* Sr2CuSbP (P21/m): ML-r2SCAN+rVV10 vibrational free energy (1000 K) -454 meV/atom
* Na32Hf3ZrSb16 (Fd-3m): ML-r2SCAN+rVV10 vibrational free energy (1000 K) -471 meV/atom
* rubidium sulfide (Fm-3m): ML-r2SCAN+rVV10 vibrational free energy (1000 K) -534 meV/atom
* Fe3P4H3O16 (R-3): ML-r2SCAN+U vibrational free energy (1000 K) -104 meV/atom
* Zr5Sb3As (P63/mcm): ML-r²SCAN vibrational free energy (1000 K) -420 meV/atom
* ordered Sc2Se0.5S2.5 (Cm): ML-r2SCAN+rVV10 vibrational free energy (1000 K) -326 meV/atom
* TlHg2AlS4 (Pmn21): ML-r²SCAN vibrational free energy (1000 K) -460 meV/atom
* BaFe2Sb2 (I41/amd): ML-r²SCAN vibrational free energy (1000 K) -480 meV/atom
* dicobalt silicide (Pnma): ML-r²SCAN vibrational free energy (1000 K) -270 meV/atom
* Eu2YN2Br (R-3m): ML-r²SCAN vibrational free energy (1000 K) -376 meV/atom
* K3CdO2 (Pnma): ML-r²SCAN vibrational free energy (1000 K) -415 meV/atom
* SrNi5Si2 (Immm): ML-r²SCAN vibrational free energy (1000 K) -331 meV/atom
* AlGa3Te2Se8 (I4/m): ML-r²SCAN vibrational free energy (1000 K) -435 meV/atom
* BaZr2O5 (C2/m): ML-r²SCAN vibrational free energy (1000 K) -264 meV/atom
* Mg2OsO4 (Cmmm): ML-r²SCAN vibrational free energy (1000 K) -180 meV/atom
* LuRhSb (F-43m): ML-r²SCAN vibrational free energy (1000 K) -463 meV/atom
* C21H24O8S2 (P1): ML-r²SCAN vibrational free energy (1000 K) 44 meV/atom
* Li8Ta2Ir2N7 (P-1): ML-r²SCAN vibrational free energy (1000 K) -192 meV/atom
* LuBaSb (F-43m): ML-r²SCAN vibrational free energy (1000 K) -574 meV/atom
* Tl6MoO6 (R-3): ML-r²SCAN vibrational free energy (1000 K) -445 meV/atom
* ErMoO4 (I41/a): ML-r2SCAN+U vibrational free energy (1000 K) -227 meV/atom
* Pu2B3C2 (Cmmm): ML-r²SCAN vibrational free energy (1000 K) -187 meV/atom
* Ag3SiF7 (Cm): ML-r²SCAN vibrational free energy (1000 K) -339 meV/atom
* RaBi2O4 (Fd-3m): ML-r²SCAN vibrational free energy (1000 K) -371 meV/atom